Sr9Ti3Si16B2O50 (P-1) by ML-r2SCAN+U+rVV10 => enthalpy of formation -3.26 eV atom⁻¹
LaP3O9 (C2221) by ML-DFT (r2SCAN) => εs 7.2
Im-3m Cs(110) on P-3m1 HfSe2(0001) by ML-r2SCAN+rVV10 (remark: this method failed a lab check) => ideal work of separation 0.89 J/m2
AgIn3As2Se2 (P-4m2) by ML-HSE06+SOC => conduction-band effective mass 0.053 m_e